Every entry in this file is a machine-learned estimate of what the listed functional would return, not a calculated or measured result. Some random noise has been added.

In this work, the relaxed separation work (lower of the values for leaving the impurity on the film or on the substrate) for LaAlO3(10-10) (rhombohedral perovskite structure) covered first with 1.4e15 S atoms per square centimetre and then with Ru(0001) (remark: this method failed a lab check: a work of adhesion's change between two substrates) at the estimated r2SCAN+rVV10 level is about 0.6 J/m².
Within the estimated HSE06 approximation, the interstitial trapping energy (energy before capture minus energy after, neutral charge states throughout) for the complex formed when one Zr atom in an interstitial position joins a dopant-vacancy complex of composition SV in germanium takes the value about 3.6 eV.
This section concerns a layer of Au(111) on a substrate of ReO3(110) (rhenium trioxide structure) with C impurities at 6.3e14 cm⁻² sandwiched between them (remark: not checked against measurements), whose relaxed separation work in estimated r2SCAN is about 0.1 J/m2.
For the relaxed separation work (lower of the values for leaving the impurity on the film or on the substrate) for Os(0001) on Ga2O3(100) (β-gallia structure) with a sheet density of 9.5e14 N atoms per cm² where the two meet (remark: not checked against measurements), the estimated r2SCAN value is about 0.2 J/m².
Question: For a complex of Cr on the Si sublattice and an extra Co atom between lattice sites at nearest-neighbour separation in Si, what is the binding energy (drop in energy from two distant neutral defects to one neutral pair) in estimated HSE06? Answer: about 1.7 eV.
Property: segregation energy (final minus initial energy as the dopant leaves the semiconductor interior for the best interface site); system: a single Ti interstitial placed at the NbAu2-on-Si(111) interface (remark: an idealized interface); estimated r2SCAN value: -1.1 eV.
What does estimated HSE06 give for the binding energy of the Te-on-Se substitution in the first coordination shell of a single Ag adatom in monolayer MoSe2 (remark: all defects neutral)? 0.6 eV.
With the estimated r2SCAN+rVV10 functional, the film-substrate work of separation (including relaxation, with the impurity remaining on the surface where it is more stable) for the interface between Cd(0001) and SiC(110) (zinc blende structure) containing an amount of S equivalent to 0.25 ML (remark: this method failed its lab check) works out to about 1.3 J/m².
Checked the estimated HSE06 defect-pair binding energy for bulk 2H-MoS2 with substitutional Bi on the S site sitting right next to interstitial Na (remark: all defects neutral) and got 0.8 eV.
The table lists the estimated r2SCAN+rVV10 work of separation (relaxed, with the impurity staying on whichever surface gives the lower energy) for the Ag(001)/SiO2(0001) (quartz structure) stack with C at an areal density of 11.7 nm^-2 between the layers (remark: this method failed a lab check: a work of adhesion's change between two substrates) as about 0.3 J/m².
The predicted pair dissociation energy (energy needed to split the neutral pair into isolated neutral defects) for Pd at a site normally held by Si directly beside Ga at a site normally held by Ge in SiGe, using estimated HSE06, is 0.5 eV.
The estimated HSE06 prediction for the binding energy of the added interstitial of Al at an interstitial site held at a complex of one vacancy and one Se on adjoining lattice sites in germanium (remark: all defects neutral) is 4.67 eV.
